Estimated by a model fitted to DFT

surrogate HSE06 predicts that a complex of vanadium at an interstitial site and sodium at an interstitial site in monoclinic HfO2 has a complex binding energy (positive if bound) for Na_i^0 + vanadium_i^1- ⇌ (Na_i–vanadium_i)^1- of 0.75 eV.

ML-estimated HSE06 predicts that a nearest-neighbor pair of substitutional Be on the Zn sublattice and Al at an In site in crystalline InGaZnO4, with Ga and Zn ordered in rows has a charge-conserving binding energy for Al_In(0) + Be_Zn(+1) → Al_In–Be_Zn(+1) of 0.03 eV.

ML-predicted HSE06 predicts that the Ta_Ga-K_i complex in wurtzite GaN has a binding energy of the +1 complex of 0.28 eV.

estimated HSE06 gives the Na-on-Ga substitution and Na substituting for Ga side by side in β-Ga2O3 a fixed-charge binding energy (q = -1) of 1.24 eV.

surrogate HSE06 predicts that interstitial Mn next to interstitial Na in θ-Al2O3 has a binding energy (positive if they attract) (Mn_i(+2) + Na_i(+1) → Mn_i–Na_i(+3)) of -0.9 eV.

ML-r2SCAN predicts that interstitial Sn diffusion in ZnSe (F-43m) (zinc-blende, charge 0) has a migration energy of 0.71 eV.

ML-HSE06 gives the 1NN complex of Al substituting for Ge with Cu occupying one Ge site in diamond-cubic Ge (Fd-3m) (remark: shallow levels aren't counted) a ε(-1/-2) − E_V of 0.19 eV.

estimated r2SCAN gives Co migration by the interstitial mechanism in Sc2O3 (Ia-3) (bixbyite, charge +2) a diffusion barrier of 1.3 eV.

estimated r2SCAN gives interstitial As, q = +5 in SrTiO3 (tetragonal) a migration barrier of 1.8 eV.

ML-estimated HSE06 predicts that Be on Si's site next to Te on Si's site in 4H-SiC has a fixed-charge binding energy (q = 0) of 2 eV.

ML-predicted HSE06 gives Al on C's site next to Se on C's site in C (Fd-3m) a pair binding energy for a Fermi level at mid-gap of 2.38 eV.

ML-r2SCAN predicts that substitutional Ru on the N sublattice diffusing with a N vacancy in ZrN (rock-salt) has a kinetic barrier to long-range diffusion of 4.08 eV.